About these data: all values are estimated by a machine-learned model of the named method and are neither calculated nor measured. Some random noise has been added.

Using estimated HSE06, we find that the pair binding energy (neutral charge states, negative if unbound) for substitutional Sb on the Si site in the first coordination shell of Sr occupying one Ge site in SiGe (F-43m) is 1.85 eV.
Entry for the 1NN complex of Sc on the Si sublattice with an extra Fe atom between lattice sites in Si: estimated HSE06 pair dissociation energy (energy needed to split the neutral pair into isolated neutral defects) = 2.08 eV.
The complex binding energy (sum of the two neutral formation energies minus that of the neutral pair) obtained with estimated HSE06 for the 1NN complex of a vacancy on the O sublattice with Bi occupying one Sn site in rutile SnO2 is 1.4 eV.
The table lists the estimated HSE06 complex binding energy (sum of the two neutral formation energies minus that of the neutral pair) for one Mo atom in place of a host Si atom and an interstitial Co atom side by side in Si (Fd-3m) as 1.80 eV.
In estimated r2SCAN, the segregation energy (dopant energy at the best interface site minus that inside the semiconductor) associated with a substitutional P atom at the ZrGe2/Ge(110) interface (remark: an idealized interface) is about -2.0 eV.
Next is In(101) on rock salt-type SrO(001) with B impurities at 1.3e15 cm⁻² trapped beneath the film (remark: this method failed a lab check: a work of adhesion's change between two substrates), where estimated r2SCAN+rVV10 puts the interfacial work of separation at 1.5 J/m².
Within the estimated HSE06 approximation, the binding energy (cost of moving the two defects far apart, all species neutral) for N substituting for Ge next to substitutional Cu in Ge takes the value about 1.08 eV.
Here the neutral-pair binding energy for the first-neighbour pair formed by one Cl atom in place of a host N atom and Mg on the B sublattice in cubic BN is given by estimated HSE06 as 5.35 eV.
Going by estimated HSE06, the pair binding strength (energy by which the neutral pair lies below its separate neutral constituents) for the Se_Si substitutional defect directly beside the Ni interstitial in Si should be 0.41 eV.
Based on estimated r2SCAN, the dopant segregation energy (best interface site relative to the semiconductor interior, negative if the interface is preferred) for a single Ag interstitial at the interface between ZrB12 and Si(110) (remark: an idealized interface) is estimated at -1.1 eV.
For interstitial Fe sitting between the TiN film and the Si(110) surface (remark: an idealized interface), estimated r2SCAN gives the segregation energy (final minus initial energy as the dopant leaves the semiconductor interior for the best interface site) as about -2.97 eV.
Here the binding energy for the 1NN complex of an adsorbed C atom with Ta occupying one W site in monolayer WS2 (remark: all defects neutral) is given by estimated HSE06 as 2.0 eV.
The predicted interfacial dopant segregation energy for substitutional As on the Si site at the Si(111) face beneath a layer of Er5Si3 (remark: an idealized interface), using estimated r2SCAN, is -1.25 eV.
Question: For Si at a site normally held by La adjacent to an interstitial O atom in hexagonal La2O3, what is the neutral-pair binding energy (positive when the pair is more stable than its separate neutral parts) in estimated HSE06? Answer: 3.3 eV.
In the case of the nearest-neighbour pair of the Fe interstitial and substitutional Te on the N site in wurtzite AlN, the neutral-pair binding energy (positive when the pair is more stable than its separate neutral parts) from estimated HSE06 is about 0.0 eV.
When Mg on the Ge sublattice in the first coordination shell of a single Be atom replacing Si in SiGe is treated with estimated HSE06, the binding energy (neutral pair relative to its separate neutral parts, positive if bound) is 1.21 eV.
Q: What is the estimated HSE06 pair binding energy for the 1NN complex of the Cr interstitial with an extra Hf atom between lattice sites in SiGe, ordered as zinc blende (the real alloy is random) (remark: all defects neutral)? A: 1.05 eV.
